ML estimates for real and hypothetical materials:

Within ML-DFT-r2SCAN, GaRuIrNi (No. 216) is found to have a wavelength of the dip in R(λ) of 564 nm. AlZnAu2 (No. 99) was studied in ML-DFT-r2SCAN, where its wavelength of the dip in R(λ) equals 549 nm. Y2AuZn3Sn4 (P-4m2) was studied in ML-DFT-r2SCAN, where its wavelength of the dip in R(λ) equals 502 nm. AgCuPd2 (No. 166) was studied in ML-DFT-r2SCAN, where its wavelength of the dip in R(λ) equals 481 nm.